These calculated values have been blurred a little, so none is exact

approximate HSE06 gives Cl on C's site next to Si on C's site in 4H-SiC (space group P63mc) a binding energy Eb (positive = bound) for Cl_C••• + Si_C× → (Cl_C-Si_C)••• of -0.01 eV. approximate HSE06 predicts that the tin–nitrogen complex (Sn_Hf–N_O) in monoclinic hafnium(IV) oxide has a binding energy Eb (positive = bound) for N_O•• + Sn_Hf× → (N_O-Sn_Hf)•• of 0.55 eV. approximate HSE06 gives C on O's site next to Nb on Zr's site in monoclinic ZrO2 (space group P21/c) (remark: the host may rearrange around C_O–Nb_Zr(+5); C_O–Nb_Zr(+5) may not be converged; the host may rearrange around C_O(+4)) a binding energy Eb (positive = bound) for C_O•••• + Nb_Zr• → (C_O-Nb_Zr)••••• of -0.38 eV. approximate HSE06 predicts that the hydrogen–aluminum complex (Hᵢ–Al_Si) in diamond cubic elemental silicon has a binding energy Eb (positive = bound) for Al_Si′ + Hᵢ• → (Al_Si-Hᵢ)× of 0.79 eV. approximate HSE06 predicts that Ca on Al's site next to a vacancy of Al in alpha-Al2O3 (space group R-3c) (remark: Ca_Al–v_Al(0) can rearrange into a lower defect; Ca_Al–v_Al can rearrange into a lower defect; v_Al can rearrange into a lower defect) has a binding energy Eb (positive = bound) for neutral pair from neutral constituents of 1.54 eV.